Rough figures, taken from calculations and perturbed at random

1. 4H-SiC, P–O defect pair (P_C–O_C): approximate DFT-HSE06 E_bind for O_C× + P_C• → (O_C–P_C)• (energy cost of separating the pair) 1.21 eV
2. wurtzite GaN (space group P63mc), O on N's site next to Si on Ga's site: approximate DFT-HSE06 E_bind for neutral defects (energy cost of separating the pair) -0.52 eV
3. θ-Al₂O₃, vacancy–Si defect pair (Va_Al–Si_Al): approximate DFT-HSE06 (remark: the host may rearrange around Si_Al–v_Al(+2); v_Al(+2) can rearrange into a lower defect; the host may rearrange around v_Al(+2)) E_bind for EF at the VBM (energy cost of separating the pair) -1.14 eV